Within ML-r2SCAN meta-GGA, the (101) surface of Nb4Mo2C5 (C2/m) is found to have a surface formation energy of 1.89 J/m^2.
monoclinic CuPtSc (#8) was studied in ML-r2SCAN meta-GGA, where its free-carrier plasma frequency equals 4.12 eV.
Within ML-r2SCAN+rVV10, orthorhombic As2Au2LaSr (#58) is found to have an enthalpy of formation of -1.10 eV per atom.
Within ML-HSE06 hybrid DFT, Cl on O's site in LuBiO3 (C2/c) (remark: further charges may be stable) is found to have a (0/−1) acceptor level above the valence band of 3.42 eV.